Surrogate-model predictions

ML-estimated r²SCAN+rVV10 gives Ti(0001) bonded to YAlO3(100) (remark: this method failed a lab check: a work of adhesion's change between two substrates) an ideal work of separation (W_sep) of 2.5 J m⁻².
ML-estimated r²SCAN+rVV10 predicts that Ccce AuSn4(110) on P63/mmc Hf(0001) has a separation work of 2.99 J m⁻².
ML-estimated r²SCAN+rVV10 gives cubic Na2S(110) on a monoclinic ZrS3(001) substrate a separation work of 0.33 J m⁻².
ML-estimated r²SCAN+rVV10 predicts that orthorhombic BaMgF4(010) on a tetragonal BaSrTi2O6(100) [perovskite (110)] substrate has a separation work of 0.78 J m⁻².
ML-estimated r²SCAN+rVV10 gives I4/mmm HfH2(101) on P-3m1 Cs2PtC2(10-10) (remark: this method failed a lab check: work of separation) a separation work of 0.35 J m⁻².
ML-estimated r²SCAN+rVV10 gives Sr(001) bonded to Y-terminated YB2(11−21) (remark: this method has passed no lab check, and failed one on pairs that react) an ideal work of separation (W_sep) of 1.05 J m⁻².
ML-estimated r²SCAN+rVV10 predicts that tetragonal Ba2ZrO4(110) on a trigonal BaZnO2(10-10) substrate has a separation work of 1.32 J m⁻².
ML-estimated r²SCAN+rVV10 predicts that cubic LaMg2(111) on a β-Zr2N2S(0001) substrate (remark: this method failed a lab check: work of separation) has a separation work of 2.16 J m⁻².
ML-estimated r²SCAN+rVV10 predicts that Fm-3m Co2MnSn(100) on P4/mmm MnIr(110) has a separation work of 4.3 J m⁻².
ML-estimated r²SCAN+rVV10 predicts that tetragonal WO3(001) on a rhombohedral KLaO2(10-14) substrate has a separation work of 0.47 J m⁻².
ML-estimated r²SCAN+rVV10 gives rhombohedral KNdS2(10-14) on a monoclinic BaBiO3(111) substrate a separation work of 1.1 J m⁻².
ML-estimated r²SCAN+rVV10 predicts that Li(110) bonded to Sn-terminated Zr2SnC(0001) (remark: this method has passed no lab check, and failed one on pairs that react) has an ideal work of separation (W_sep) of 2.29 J m⁻².